Machine-learning estimates for known or invented materials (not first-principles results):

With ML-DFT (r2SCAN), we obtain for a neutral Al vacancy in Mg4AlInAg2Se8 (Pmn21) (Al-rich) a defect formation energy of 5.1 eV. With ML-r2SCAN+U, we obtain for Yb and V on each other's sites in YbV3O7 (Pnma) (charge: 0) an energy to exchange two nearby atoms of 1.6 eV. With ML-RPBE, we obtain for the (101) surface of LaTi4Pd2 (P4/nmm) an adsorption energy of H by RPBE of -0.8 eV. With ML-DFT (r2SCAN), we obtain for Ti₄Pd₁₂P (Im3̄m) a plasma frequency of 2.3 eV.